(001)-oriented Y3Cu2Al9 surface (No. 71); ML-r2SCAN meta-GGA; surface energy per unit area: 1.4 J/m²
Ga2SbSe (No. 87); ML-r2SCAN meta-GGA; shear elastic modulus: 20 GPa
AlxGa1−xSb (x = 0.25)/AlxGa1−xAs (x = 0.5625) heterostructure grown on InAs(001); ML-HSE06+SOC (remark: this method failed a lab check); conduction band discontinuity ΔEc (positive if higher in Al0.5625Ga0.4375As): -0.4 eV
amorphous 50ZrO2-36.4HfO2-13.6Al2O3 (mol%); ML-r2SCAN+rVV10 (remark: a learned potential made the glass); E_form: -3.6 eV atom⁻¹